Surrogate-model predictions

[ML-predicted r2SCAN+rVV10] α-W(110) on cubic Cu3NbSe4(100) (remark: this method failed a lab check: work of separation): work of separation = 1.77 J/m²